At the ML-r2SCAN level, magnesium selenite (MgSeO₃) [P4/mmm, tetragonal] shows an isotopically pure average lattice thermal conductivity at 300 K (r2SCAN, BTE) of 8.1 W/(m K).